# A fitted model's guesses for possibly hypothetical materials

formula  space group  functional  worst-axis resistivity scaling figure of merit ρ0 × λ [×10⁻¹⁶ Ω m²]
Sr2CaGa8Co12Sn16  I4/mmm  ML-DFT-r2SCAN  66
Y5Sc4  I4/mmm  ML-DFT-r2SCAN  38
ScRhCuAl4  P4/mmm  ML-DFT-r2SCAN  21
Er10Rh10C19  Cm  ML-DFT-r2SCAN  91
LaRu2Sn  Pmmn  ML-DFT-r2SCAN  44
La2Fe3IrGe4  P-4m2  ML-DFT-r2SCAN  49
LaMnFeGe2  I-4m2  ML-DFT-r2SCAN  164
Zn5Ag  C2/m  ML-DFT-r2SCAN  10